| Compound | Symmetry | System | Theory | Remark | Result |
|---|---|---|---|---|---|
| (10-14)-oriented SrMgTe2 surface | No. 166 | - | ML-r2SCAN+rVV10 | - | VBM depth below vacuum 4.80 eV |
| Mg3Mn2ZnTe5Se | No. 5 | - | ML-r2SCAN and r2SCAN+rVV10 | - | low-frequency dielectric constant 8.1 |
| ZrSi2 on AlN(10-10) | - | - | ML-r2SCAN with HSE06 band edges | this method failed a lab check | n-type barrier height 2.34 eV |
| Si15O8N14 | No. 9 | at 300 K | ML-r2SCAN | - | isotopically pure lattice thermal conductivity 38 W m-1 K-1 |
| TlGaAl2O6 | Im-3m | - | ML-r2SCAN+rVV10 | - | modulus of elasticity in shear 88 GPa |
| R-3m NaTmS2(10-11) on Fm-3m TiN(100) | - | - | ML-r2SCAN+rVV10 | this method failed a lab check | ideal work of separation 0.63 J/m^2 |
| non-crystalline La–Al–O–N (27.4 at.% La, 14.8 at.% Al, 46.8 at.% O and 11 at.% N) | - | - | an ML model of a learned potential | - | volumetric mass density 5.26 g/cc |
| SrS3 | P-421m | F on S's site, in the growth that favours it most | ML-r2SCAN with HSE06 band edges | further charges may be stable | formation energy with the Fermi level at midgap 1.16 eV |
| SiAs3O9 | P-1 | - | ML-r2SCAN+U | - | predicted E_gap 3.89 eV |
| GdYbS3 | No. 63 | - | ML-r2SCAN | - | heat of formation -2.21 eV per atom |
| Cu3Te4S3Br3 | No. 62 | oxygen-on-bromine substitution (O_Br) | ML-r2SCAN with HSE06 band edges | further charges may be stable | acceptor level (−/0) above E_v 0.64 eV |
| non-crystalline Si–La–Ba–O–N (27.8 at.% Si, 4.3 at.% La, 4 at.% Ba, 59.4 at.% O and 4.5 at.% N) | - | - | ML-r2SCAN | a learned potential made the glass | static k value 7.7 |